Machine-learning estimates, not calculations

* cubic C (110) on top of tetragonal Ba2ZrS4 (001): ML-predicted r²SCAN+rVV10 work of separation 0.96 J/m²
* orthorhombic MoGe2 (001) on top of cubic TbTe (100): ML-predicted r²SCAN+rVV10 work of separation 1.7 J/m²
* rhombohedral InF3 (10-14) on top of cubic K2S (110): ML-predicted r²SCAN+rVV10 work of separation 1.6 J/m²
* trigonal PdTe2 (0001) on top of rhombohedral CaSnO3 (0001): ML-predicted r²SCAN+rVV10 (remark: this method failed a lab check: work of separation) work of separation 0.42 J/m²
* hexagonal TaSi2 (10-11) on top of hexagonal ThNi2 (0001): ML-predicted r²SCAN+rVV10 work of separation 4.71 J/m²
* cubic TlBr (100) on top of cubic RbI (100): ML-predicted r²SCAN+rVV10 work of separation 0.2 J/m²
* trigonal MgCl2 (0001) on top of rhombohedral YI3 (0001): ML-predicted r²SCAN+rVV10 work of separation 0.16 J/m²
* tetragonal RbAlF4 (001) on top of HfO2 (001) [Pbca]: ML-predicted r²SCAN+rVV10 work of separation 0.28 J/m²
* rhombohedral AgInO2 (01-12) on top of cubic LiF (100): ML-predicted r²SCAN+rVV10 work of separation 0.48 J/m²
* orthorhombic CrB (010) on top of cubic SrTl (111): ML-predicted r²SCAN+rVV10 work of separation 2.23 J/m²
* Cmcm ZrSi(111) on P63/mmc Sr(10-11): ML-predicted r²SCAN+rVV10 work of separation 1.45 J/m²
* Cmce Ga(100) on R-3m RbTmS2(10-14): ML-predicted r²SCAN+rVV10 (remark: this method failed a lab check: work of separation) work of separation 0.76 J/m²
* tetragonal Y2BiO2 (001) on top of cubic BaO (100): ML-predicted r²SCAN+rVV10 (remark: this method failed a lab check: work of separation) work of separation 1.31 J/m²
* Fm-3m Ag(111) on R-3 CaPtF6(11-20): ML-predicted r²SCAN+rVV10 (remark: this method failed a lab check: work of separation) work of separation 0.98 J/m²
* cubic AgCl (100) on top of cubic CdSe (100): ML-predicted r²SCAN+rVV10 work of separation 0.58 J/m²
* Au (001) on a VN (001) (rock salt type) substrate: ML-predicted r²SCAN+rVV10 (remark: this method has passed no lab check, and failed one on pairs that react) work of separation 1.6 J/m²